Surrogate-model predictions (not first-principles results).

| Crystal | Symmetry | Functional | Negative ratio of transverse to axial strain |
|---|---|---|---|
| MgPd5Al4 | #123 | ML-DFT (r2SCAN) | 0.338 |
| Sc4RhPd2Ag | #166 | ML-DFT (r2SCAN) | 0.345 |
| Lu4Sc8Zn6Si3Se3 | #12 | ML-DFT (r2SCAN) | 0.238 |
| Sr3Sc10Zn4Ru3Rh3 | #71 | ML-DFT (r2SCAN) | 0.305 |
| Y2SnS | #8 | ML-r2SCAN+rVV10 | 0.267 |
| TeIr2Se3S2 | #12 | ML-r2SCAN+rVV10 | 0.254 |
| Pt3Ge2 | Ibam | ML-DFT (r2SCAN) | 0.371 |
| Dy3CuSiSe7 | P63 | ML-DFT (r2SCAN) | 0.286 |
| Ca3I2Zn4 | #12 | ML-DFT (r2SCAN) | 0.298 |
| YHf12ZrBi2S2 | #189 | ML-DFT (r2SCAN) | 0.274 |
| CrRh9Au2 | #123 | ML-DFT (r2SCAN) | 0.298 |
| CsTmSiS4 | P212121 | ML-r2SCAN+rVV10 | 0.266 |
| TbPdTl | #189 | ML-DFT (r2SCAN) | 0.356 |
| Ca5Zn2Si12Pt6Rh2 | #1 | ML-DFT (r2SCAN) | 0.320 |
| ZnIn2 | #194 | ML-DFT (r2SCAN) | 0.391 |
| Zr6C | #162 | ML-DFT (r2SCAN) | 0.286 |
| ZrTi3As2P2 | #156 | ML-DFT (r2SCAN) | 0.235 |
| Ni5InTe2 | #139 | ML-r2SCAN+rVV10 | 0.225 |
| Sc2NbLa9 | P4/mmm | ML-DFT (r2SCAN) | 0.255 |
| Ba5ZnAl5 | #187 | ML-DFT (r2SCAN) | 0.247 |
| SrMgRu2Ge2 | #99 | ML-DFT (r2SCAN) | 0.251 |
| Mg(H2AsO2)2 | C2/c | ML-r2SCAN+rVV10 | 0.263 |
| antiperovskite Sc3SnC | - | ML-DFT (r2SCAN) | 0.177 |
| Rb4ZnSi2O7 | #2 | ML-r2SCAN+U | 0.311 |